Neural-network predictions:

MnPdTaO6 (manganese palladium tantalum oxide) (Pc, No. 7) by ML-r²SCAN+U shifted to the HSE06 gap -> refractive index at 589 nm 3.4